Machine-learning estimates, not calculations

ML-estimated HSE06 predicts that interstitial boron diffusion in HfO2 (space group P21/c) (monoclinic, charge -1) has a rate-limiting migration barrier of 1.9 eV.
ML-predicted HSE06 predicts that substitutional Be on the Hf site and I on the O sublattice on neighbouring sites in HfZrO4 (space group Pc) (an ordered alloy) (remark: shallow levels aren't counted) has a +3/+1 ionization level above the VBM of 1.35 eV.
surrogate HSE06 predicts that the Fe_Al substitutional defect as a nearest neighbour of Zr occupying one Al site in wurtzite AlN has a binding energy of the 0 complex of 0.89 eV.
ML-estimated HSE06 predicts that substitutional phosphorus on the fluorine sublattice beside niobium in place of one calcium atom in CaF2 (space group Fm-3m) has an energy lowering upon pairing, Nb_Ca(0) + P_F(-2) → Nb_Ca–P_F(-2) of 1.51 eV.
ML-HSE06 gives P on In's site next to interstitial Cl in zinc-blende InP (space group F-43m) a E_B (neutral) of 1.53 eV.
ML-predicted HSE06 predicts that a missing Zr atom beside a Fe_Si substitution in zircon, ZrSiO4 has a charge-conserving binding energy for Fe_Si(0) + v_Zr(0) → Fe_Si–v_Zr(0) of 1.31 eV.
ML-HSE06 gives the In_Si-Zn_Si pair in Si2N2O (space group Cmc21) (remark: shallow levels aren't counted) a -1/-2 ionization level above the VBM of 1.92 eV.
estimated HSE06 gives the nearest-neighbour configuration of an extra H atom between lattice sites and a single S atom replacing C in 3C-SiC a fixed-charge binding energy (q = +1) of 1.44 eV.
estimated HSE06 predicts that F on the O site next to a Ta_Be substitution in wurtzite BeO (space group P63mc) (remark: shallow levels aren't counted) has a transition level for +4/+3 relative to the VBM of 2.5 eV.
ML-predicted HSE06 gives substitutional C on the Sb site adjacent to Cl occupying one Sb site in zinc-blende GaSb a binding energy in the neutral charge state of 0.77 eV.
ML-predicted HSE06 gives a complex of an I_Si substitution and interstitial Fe in silicon a binding energy of the complex formed via I_Si(+2) + Fe_i(+1) → I_Si–Fe_i(+3) of -0.09 eV.
surrogate HSE06 predicts that the Mg_C-F_i pair in diamond (remark: shallow levels aren't counted) has a transition level below conduction band (0/-1) of 3.45 eV.
ML-predicted HSE06 gives one Na atom in an interstitial position with substitutional Al on the Mg site as its nearest neighbour in rock-salt MgO a fixed-charge binding energy for Al_Mg(+1) + Na_i(+1) → Al_Mg–Na_i(+2) of -0.35 eV.
surrogate r2SCAN predicts that the -2 state of Be_Zn with a neighbouring V_Zn in zinc-blende ZnTe has a migration barrier of 1.46 eV.
estimated HSE06 predicts that W on the In site beside a Mn_Ga substitution in InGaZnO4 (space group P2/m) (an ordered alloy) has a pair binding energy at total charge +2 of 0.14 eV.
ML-HSE06 gives a single As atom replacing O in the first coordination shell of Sn at a site normally held by Zn in B4 ZnO (remark: shallow levels aren't counted) a transition level above valence band (+2/+1) of 0.45 eV.
surrogate HSE06 predicts that Mo on Ga's site next to interstitial Na in beta-Ga2O3 (space group C2/m) has a binding energy with the Fermi level at the conduction band's bottom of 0.09 eV.
ML-predicted HSE06 predicts that the 1NN complex of the N-on-S substitution with Ga substituting for S in molybdenite (MoS2) (space group P63/mmc) has a binding energy (Fermi level at mid-gap) of 0.7 eV.
surrogate HSE06 predicts that the Lu_Ti-Se_O pair in rutile TiO2 (space group P42/mnm) has a binding energy (positive if they attract) (Fermi level at mid-gap) of -0.07 eV.
ML-predicted HSE06 gives a complex of substitutional Ba on the Zr sublattice and S on the O site in monoclinic ZrO2 a pair binding energy at total charge +4 of 3.3 eV.
surrogate HSE06 gives a N_i interstitial beside Se substituting for N in hexagonal BN a binding energy evaluated at the valence band's top of -1.13 eV.
ML-predicted HSE06 predicts that Y occupying one Ge site next to the Mn_i defect in alpha-quartz GeO2 (space group P3121) has a E_B (neutral) of 3.97 eV.
ML-predicted HSE06 predicts that substitutional Te on the O site and Si at a site normally held by La on neighbouring sites in hexagonal La2O3 (remark: shallow levels aren't counted) has a thermodynamic +3/+1 level above the valence band of 1.79 eV.
estimated HSE06 predicts that Ge on Ga's site next to I on N's site in wurtzite GaN has a complex binding energy, Ge_Ga(+1) + I_N(0) → Ge_Ga–I_N(+1) of 0.36 eV.